Properties predicted by machine learning for known or invented materials (not calculations)

Task: estimate the ML-r²SCAN result for Sc4PtZnGa2 (R-3m, no. 166).
Answer: free-carrier plasma frequency 3.42 eV

Q: What does ML-r²SCAN give for Y21Ag7Te6PdAu (R-3m, no. 166)?
A: The free-carrier plasma frequency is 1.73 eV.

Q: What does ML-r²SCAN give for RuZnGe4 (I4/mcm, no. 140)?
A: The free-carrier plasma frequency is 2.21 eV.

Q: What does ML-r²SCAN give for YAl3Ag6Au3 (R-3, no. 148)?
A: The free-carrier plasma frequency is 4.23 eV.

Q: What does ML-r²SCAN give for Ba3Sr3Mg2Al2Cu2 (I-4m2, no. 119)?
A: The free-carrier plasma frequency is 2.12 eV.

Task: estimate the ML-r²SCAN result for Y2CoIr3As4 (P-4m2).
Answer: free-carrier plasma frequency 3.09 eV

Q: What does ML-r²SCAN give for Hf5ScFe4 (P4/mmm, no. 123)?
A: The free-carrier plasma frequency is 2.77 eV.

Task: estimate the ML-r²SCAN result for La2Ni4In5 (Fmmm, no. 69).
Answer: free-carrier plasma frequency 3.16 eV

Task: estimate the ML-r²SCAN result for YTi2N2 (Immm, no. 71).
Answer: free-carrier plasma frequency 3.75 eV

Task: estimate the ML-r²SCAN result for TiFeCo4 (F-43m, no. 216).
Answer: unscreened plasma frequency ωp from the r²SCAN functional 3.84 eV

Q: What does ML-r2SCAN+rVV10 give for Sr2RhB (R3m)?
A: The free-carrier plasma frequency is 3.80 eV.

Task: estimate the ML-r²SCAN result for YPd6Cu5 (Cmmm).
Answer: free-carrier plasma frequency 4.41 eV

Task: estimate the ML-r²SCAN result for Zr8C4ON3 (R-3m, no. 166).
Answer: free-carrier plasma frequency 5.30 eV

Q: What does ML-r²SCAN give for IrPd2Pt (I4/mmm, no. 139)?
A: The free-carrier plasma frequency is 5.90 eV.

Q: What does ML-r²SCAN give for BaMg6 (Pnma, no. 62)?
A: The free-carrier plasma frequency is 3.06 eV.

Q: What does ML-r²SCAN give for La3Y9In10Si2 (P-4m2, no. 115)?
A: The free-carrier plasma frequency is 2.01 eV.

Task: estimate the ML-r²SCAN result for PrCoAl4 (Pmma, no. 51).
Answer: free-carrier plasma frequency 1.90 eV

Q: What does ML-r²SCAN give for Sc12Co5Zn (Immm, no. 71)?
A: The free-carrier plasma frequency is 1.43 eV.

Task: estimate the ML-r²SCAN result for Ca28SbRu6Rh4 (R3).
Answer: free-carrier plasma frequency 1.60 eV

Task: estimate the ML-r²SCAN result for Sn9Bi3Pd4 (R-3m, no. 166).
Answer: free-carrier plasma frequency 4.28 eV

Task: estimate the ML-r²SCAN result for Sc11Al6Zn12Rh2Au15 (C2/m, no. 12).
Answer: free-carrier plasma frequency 3.20 eV

Task: estimate the ML-r²SCAN result for La7Sn (Fm-3m).
Answer: free-carrier plasma frequency 3.27 eV

Task: estimate the ML-r²SCAN result for Mn2FeIr (P4/mmm, no. 123).
Answer: free-carrier plasma frequency 4.36 eV

Q: What does ML-r2SCAN+rVV10, from the Fermi surface give for Na3CaTa4O12 (Pm, no. 6)?
A: The average Drude plasma frequency is 2.85 eV.

Q: What does ML-r²SCAN give for Hf3As3Te (I-43m, no. 217)?
A: The free-carrier plasma frequency is 2.97 eV.

Q: What does ML-r²SCAN give for Mg3Ag6Ga (P21/m)?
A: The free-carrier plasma frequency is 6.23 eV.

Task: estimate the ML-r²SCAN result for Y4Ag2ZnAl (R-3m, no. 166).
Answer: free-carrier plasma frequency 3.49 eV

Q: What does ML-r²SCAN give for Au2GeAl9 (P4/mmm)?
A: The free-carrier plasma frequency is 7.24 eV.

Q: What does ML-r²SCAN give for Ga3Ni5Sn5Pt2 (P213)?
A: The free-carrier plasma frequency is 3.61 eV.

Task: estimate the ML-r²SCAN result for La2Al2VNiPt3 (R-3m, no. 166).
Answer: free-carrier plasma frequency 2.32 eV

Task: estimate the ML-r²SCAN result for ScNb3VP3C (Cm).
Answer: free-carrier plasma frequency 2.61 eV

Task: estimate the ML-r²SCAN result for GdMg3 (Fm-3m).
Answer: free-carrier plasma frequency 3.85 eV